Machine-learning estimates for materials that may not exist (not first-principles results):

## Li in Pd at 550 K
ML-DFT (r2SCAN) results
grain-boundary segregation free energy ΔG_seg: -0.03 eV